Estimates, from a fitted model

# ML-estimated melting point [K]; ML-estimated volume per atom [Å³ per atom]
LaCs3Ni3B3F21 = 960 15.28
HfGa0.04Al0.96 = 2000 18.75
K2RbScF6 = 1300 17.93
Rb2SeBr6 = 880 32.4
BH5C5NClF4 = 340 11.83
HoH = 1500 16.08
Na2Te2O7 = 1100 12.69
Pt3Br7 = 600 27.2